Approximate values: calculated results with some random noise added.

The approximate r2SCAN data give the E_seg (from bulk Si) for interstitial H at the Ge/Si(001) interface (1.69 x 10^14 cm^-2) as 0.01 eV.
Note that the approximate HSE06 + spin-orbit coupling n-SBH change for As substituting for Si in the film (site 6, 7 Ti and 2 Si neighbors) of the amorphous Ti0.50Si0.50/Si contact (wide sample 3) is about 0.0 eV.
For the upper bound on the 3D migration barrier for diffusion of interstitial nickel in bulk 2H-tungsten diselenide (charge state 0), the approximate r2SCAN value is 2.5 eV.
Within the approximate r2SCAN approximation, the energy to transfer the dopant from the GaAs interior to the interface for Zn in place of Al or Ga at the interface of Al0.5Ga0.5As on GaAs(001) (1.56×10¹⁴ per cm²) takes the value about 0.06 eV.
The energy to transfer the dopant from the Si0.25Ge0.75 interior to the interface that approximate HSE06 assigns to Ge on (001)-oriented Si0.25Ge0.75 with Se occupying Ge or Si lattice sites at the interface (1.59 x 10^14 cm^-2) (remark: the alloy is an ordered stand-in) is -0.14 eV.
With approximate r²SCAN+rVV10 with HSE06 band edges, the Schottky barrier Φ_p for Pm-3m FeRh(100) on Fmmm Rb2P3(111) (remark: this method failed a lab check: a barrier's change between two metals on one substrate) is 1.32 eV.
With approximate HSE06, the metastable E_CBM - E(0/+) for interstitial hydrogen complexed with antisite silicon on the nitrogen sublattice in beta-silicon nitride is about 4.7 eV.
For a system consisting of N on O's site next to a vacancy of O in α-SnO (P4/nmm), the approximate HSE06 metastable E(−/0) - E_VBM is about 0.2 eV.
Using approximate r2SCAN, we find that the minimum energy found with respect to the nearest pair for charge -1 and defect–defect distance 4.92 Å for tin incorporated on the hafnium sublattice complexed with nitrogen incorporated on the oxygen sublattice in baddeleyite-type hafnium oxide is 0.31 eV.
The approximate PBE0 result for the pairing energy for N_O^3+ + Y_Hf^- -> (N_O-Y_Hf)^2+ (positive if bound) of N on O's site next to Y on Hf's site in HfO2 (Pca21) is 0.52 eV.
Applied to a film of BaTiO3(100) (Amm2) on Mg3P2(100) (Ia-3), approximate r²SCAN+rVV10 gives the work of separation as 0.9 J m⁻².
For a system consisting of nitrogen in hexagonal close-packed cobalt at 700 K, the approximate r2SCAN free energy of grain boundary segregation is about -0.35 eV.
For monolayer PtSe2 stacked on monolayer PtTeS (remark: this method failed a lab check: barrier for holes), the approximate r²SCAN+rVV10 with HSE06 band edges E_v(PtTeS) - E_v(PtSe2) is about -0.94 eV.
For reference, the approximate HSE06 E_seg (from bulk Ge) for the GaAs/Ge(110) heterojunction with Te replacing an interfacial Ge atom (1.46 x 10^14 cm^-2) is about -0.25 eV.
